| Crystal | Space group | Theory | Remark | Result |
|---|---|---|---|---|
| amorphous Fe69B20Si11 | - | ML-r²SCAN | a learned potential made the glass | formation energy per atom -0.04 eV/atom |
| Ag3Nb on amorphous Al2O3 | - | ML-r²SCAN | a learned potential made the glass | unrelaxed work of separation 0.61 J/m2 |
| (1 0 1) tetragonal ScZn2O4 surface | I4/mmm, No. 139 | ML-r²SCAN | - | surface energy 0.67 J/m2 |
| orthorhombic AlZn2PN4 | Aem2, No. 39 | ML-r²SCAN | - | bulk modulus B 200 GPa |
| amorphous Al0.39Si0.31Y0.26Ca0.04Ox | - | ML-r2SCAN+rVV10 | a learned potential made the glass | volumetric mass density 3.47 g/cm3 |
| film of orthorhombic Cu3Sn(001) on cubic SrO(100) | - | ML-r2SCAN+rVV10 with HSE06 band edges | this method failed a lab check | barrier height Φ_Bn 2.17 eV |
| AlSb0.5625As0.4375–Al0.6875Ga0.3125As0.875P0.125 heterointerface, coherently strained to (001)-oriented InP | - | ML-HSE06+SOC | this method failed a lab check | barrier height for holes going from the first layer to the second layer 0.29 eV |
| Lu3AcN4 | P1 | ML-r²SCAN | - | bulk modulus B 144 GPa |
| amorphous Ge40Si8Se52 | - | ML-r2SCAN+D3 | a learned potential made the glass | estimated electronic gap not counting tail states 1.59 eV |
| amorphous N48Ti40Ta12 oxide | - | ML-r²SCAN | a learned potential made the glass | ε(0) 18.0 |
| β-Al1.25In0.25Ga0.5O3–β-Al1.5In0.25Ga0.25O3 heterointerface, coherently strained to (001)-oriented β-Ga2O3 | - | an ML model of a dielectric-dependent hybrid+SOC | this method failed a lab check | barrier height for electrons going from the first layer to the second layer 0.21 eV |
| tetragonal Mn4VTa3 | P4/mmm, No. 123 | ML-r²SCAN | - | plasma energy 4.40 eV |